Surrogate-model predictions

* TiO(001)/Ti3AlC(110): ML-estimated r²SCAN+rVV10 work of separation 3.25 J/m²